Output of a DFT surrogate for real and hypothetical materials (not first-principles results)

[ML-DFT-r2SCAN] LaTa2Al4 in I4/mmm, (101) surface: surface energy = 1.7 J m-2
[ML-DFT-r2SCAN] (10-10) PbZr4C3 surface in R-3m, No. 166: surface energy = 1.9 J m-2
[ML-DFT-r2SCAN] (210) Ni6FeSi surface in Fm-3m, No. 225: surface energy = 2.4 J m-2
[ML-DFT-r2SCAN] Ti2IrPd in Fm-3m, (110) surface: surface energy = 1.6 J m-2